Machine-learning estimates, not calculations

| Crystal | Symmetry | System | Functional | Remark | Result |
|---|---|---|---|---|---|
| 4H-SiC | - | Cr_i interstitial beside P in place of one C atom | ML-estimated HSE06 | - | reaction energy gain for P_C(+1) + Cr_i(0) → P_C–Cr_i(+1) 0.24 eV |
| HfO2 | Pca21 | N_O-Te_O complex | ML-HSE06 | shallow levels aren't counted | ε(+3/+1) measured down from the conduction band edge 4.12 eV |